Task: estimate the ML-r²SCAN+rVV10 with HSE06 band edges result for a Mg-on-Sc substitution in monoclinic Sc2GeTe4 (C2/m) (defect formation energy minimized over growth conditions) (remark: further charges may be stable).
Answer: defect formation energy at mid-gap 0.0 eV

Q: What does ML-r²SCAN+rVV10 with HSE06 band edges give for a Tl-on-Pb substitution in monoclinic PbGeS4 (P2_1/c) (defect formation energy minimized over growth conditions) (remark: further charges may be stable)?
A: The defect formation energy at mid-gap is 0.1 eV.

Q: What does an ML model of the study of a defect (r²SCAN, against HSE06's band edges, with one trapped carrier's self-interaction removed) give for Na on Ca's site in CaLaHgAuO4 (P2/m) (remark: further charges may be stable)?
A: The E_form (mid-gap Fermi level, growth conditions favoring the defect) is 0.1 eV.

Task: estimate the ML-r²SCAN with HSE06 band edges result for a Mg-on-In substitution in monoclinic InNbO4 (C2/c) (defect formation energy minimized over growth conditions) (remark: further charges may be stable).
Answer: defect formation energy at mid-gap 0.5 eV

Task: estimate the ML model of the study of a defect (r²SCAN, against HSE06's band edges) result for an interstitial H atom in tetragonal MgGa2SnN4 (I-42m) (remark: further charges may be stable).
Answer: E_form (mid-gap Fermi level, growth conditions favoring the defect) 0.7 eV

Task: estimate the ML-r²SCAN+rVV10 with HSE06 band edges result for F on S's site in Bi2AsS2 (C2/m) (in the growth that favours it most) (remark: further charges may be stable).
Answer: defect formation energy at mid-gap 0.6 eV

Task: estimate the ML-r²SCAN with HSE06 band edges result for a Si-on-B substitution in orthorhombic MgB7 (Imma) (defect formation energy minimized over growth conditions) (remark: further charges may be stable).
Answer: defect formation energy at mid-gap 1.7 eV

Task: estimate the ML-r²SCAN with HSE06 band edges result for an Ir-on-Zn substitution in tetragonal AgZn2AlS4 (I-42m) (defect formation energy minimized over growth conditions) (remark: further charges may be stable).
Answer: defect formation energy at mid-gap 2.0 eV